{"compound": "melt-quenched amorphous Si0.83Ca0.17O0.206N1.083", "method": "ML-r²SCAN with HSE06's shift", "remark": "a learned potential made the glass; this method failed a lab check", "estimated band gap energy by the Tauc method [eV]": 4.62}
{"compound": "Y0.5Bi0.5ScO3/K0.5Na0.5NbO3 on SrZr0.75Sn0.25O3(001)", "method": "an ML model of a dielectric-dependent hybrid + SOC", "remark": "this method failed a lab check", "conduction band discontinuity ΔE_c (positive if higher in K0.5Na0.5NbO3) [eV]": -1.74}
{"compound": "a-Ga43Nb20Ta19Co18", "method": "ML-DFT-r2SCAN", "remark": "a learned potential made the glass", "ρ [g/cm³]": 9.94}
{"compound": "Ta2S9", "space_group": "C2/c, No. 15", "method": "ML-r²SCAN+rVV10", "remark": "without LO-TO splitting", "highest Γ-point phonon frequency [cm-1]": 542}
{"compound": "YCuS2(100) on a BaAu2P4(001) substrate", "method": "ML-r²SCAN+rVV10", "remark": "this method failed a lab check", "W_sep [J m⁻²]": 0.71}
{"compound": "TaAgF6", "space_group": "R-3, No. 148", "system": "(01-12) surface", "method": "ML-r²SCAN+rVV10", "surface energy per unit area [J m⁻²]": 0.23}
{"compound": "La4O4ICl3", "space_group": "P4mm", "system": "at 300 K", "method": "ML-r²SCAN+rVV10", "lattice thermal conductivity κ_l in the absence of isotopic disorder [W/mK]": 4.5}
{"compound": "SrGaSn3PdPt4", "space_group": "R3", "method": "ML-DFT-r2SCAN", "enthalpy of formation [eV/atom]": -0.67}
{"compound": "Cu2Co3Ta10C15", "space_group": "Immm, No. 71", "system": "(001) surface", "method": "ML-DFT-r2SCAN", "WF [eV]": 4.20}
{"compound": "InRu on amorphous ZrO2", "method": "ML-DFT-r2SCAN", "remark": "a learned potential made the glass; this method failed a lab check", "Φ_m,eff [eV]": 3.97}
{"compound": "In2Si3Zn", "space_group": "P4/mmm, No. 123", "method": "ML-DFT-PBEsol", "electron-phonon resistivity at 300 K [uOhm cm]": 12.2}
{"compound": "LaInO3(100) on a B6As(0001) substrate", "method": "ML-r²SCAN+rVV10", "remark": "this method failed a lab check", "W_sep [J m⁻²]": 3.13}
{"compound": "melt-quenched amorphous Fe37Ni9Ge54", "method": "ML-DFT-r2SCAN", "remark": "a learned potential made the glass; the modulus is about 15% above a fully relaxed glass's", "Young's modulus E [GPa]": 94}
{"compound": "GaAg2Pd2", "space_group": "C2/m, No. 12", "method": "ML-r²SCAN+rVV10", "elastic shear modulus [GPa]": 35.6}
{"compound": "WVCa2O6", "space_group": "P21/c, No. 14", "system": "(010) surface", "method": "ML-DFT-r2SCAN", "IP [eV]": 3.81}
{"compound": "Rh2Pt3IrMo6", "space_group": "Pmm2, No. 25", "method": "ML-DFT-r2SCAN", "elastic shear modulus [GPa]": 153}
{"compound": "V2Mg5N7", "space_group": "P-1, No. 2", "method": "ML-DFT-r2SCAN", "estimated energy gap [eV]": 1.06}
{"compound": "ZrSF2", "space_group": "Pmma, No. 51", "method": "ML-DFT-r2SCAN", "high-frequency relative permittivity": 4.99}
{"compound": "Rh3PdNa3S8", "space_group": "R-3m, No. 166", "system": "(01-18) surface, from the bulk band edges", "method": "ML-DFT-HSE06", "IP [eV]": 5.61}
{"compound": "BeO(10-10)/Bi4Si3O12(110) heterojunction", "method": "ML-r²SCAN+rVV10 with HSE06 band edges", "valence band discontinuity ΔE_v (positive if higher in BeO) [eV]": -0.72}
{"compound": "amorphous In8Ta13Se58S21", "method": "ML-DFT-r2SCAN", "remark": "a learned potential made the glass", "static dielectric constant ε_0": 12.9}
{"compound": "RhKF4", "space_group": "C2/c, No. 15", "system": "(001) surface, from the bulk band edges", "method": "ML-DFT-HSE06", "IP [eV]": 7.48}
{"compound": "HgAg2GeS4", "space_group": "Pna21, No. 33", "method": "ML-DFT-r2SCAN", "average electron effective mass [m_0]": 0.156}
{"compound": "RhFe3B4", "space_group": "Pm", "system": "Fe and Rh on each other's sites, charge: 0", "method": "ML-DFT-r2SCAN", "total energy change on exchanging the positions of two nearby atoms [eV]": -0.10}